HgMo6Ni8 (space group No. 148) was studied in ML-DFT (r2SCAN), where its energy change from FM to the most stable non-FM ordering equals 1 meV per magnetic atom.